Neural-network predictions for known or invented materials (not first-principles results).

compound & functional & remark & static dielectric constant \\
\hline
amorphous Y44Sr43Hf13 oxide & ML-r²SCAN & a learned potential made the glass & 16 \\
a-La$_{0.65}$Ga$_{0.18}$In$_{0.17}$O$_{x}$ & ML-r²SCAN & a learned potential made the glass & 22 \\
amorphous Al62Zr16Hf13Au9 oxide & ML-r²SCAN & a learned potential made the glass & 13 \\
amorphous Zn39S30Sn23Ga8 oxide & ML-r²SCAN & a learned potential made the glass & 10 \\
a-Al$_{0.68}$Hf$_{0.26}$La$_{0.06}$O$_{1.63}$ & ML-r²SCAN & a learned potential made the glass & 12 \\
amorphous Ge35Al33Sn19Ga13 oxide & ML-r²SCAN & a learned potential made the glass & 10 \\
a-Se$_{0.46}$Te$_{0.34}$Ge$_{0.12}$As$_{0.08}$ & ML-r²SCAN & a learned potential made the glass & 16 \\
a-Zr$_{0.5}$Ta$_{0.39}$Nb$_{0.11}$O$_{2.25}$ & ML-r²SCAN & a learned potential made the glass & 22 \\